Estimates for ideal, clean interfaces

film of B2 NdCd(110) on α-CaF2(110) by ML-estimated r2SCAN+rVV10 (remark: this method failed a lab check: work of separation) => work of separation W_sep 1.18 J/m2